# Estimates from a network trained on simulations for real and hypothetical materials

ML-r2SCAN run on orthorhombic Sc3Ta3TiMnO14 in C2221, evaluated at temperature T = 300 K finished: isotope-pure lattice thermal conductivity (LTC) = 4.4 W m-1 K-1
ML-r2SCAN run on PrThCo4 in Pmmm finished: formation enthalpy = -0.04 eV/atom
ML-r2SCAN+rVV10 with HSE06 band edges run on tetragonal AgCuZnSnSe4 in I-4, aluminum substituting for tin (remark: further charges may be stable) finished: (0/−) thermodynamic transition level above the valence band edge = 0.03 eV
ML-RPBE run on monoclinic La2Zn2BN3 (010) surface in C2/m finished: hydrogen adsorption energy calculated with the RPBE functional = -0.42 eV